ML-r2SCAN+rVV10 with HSE06 band edges gives a film of hexagonal Pt2Si3(0001) on tetragonal AgInSe2(110) (remark: this method failed a lab check) a barrier height ΦBn of -0.08 eV.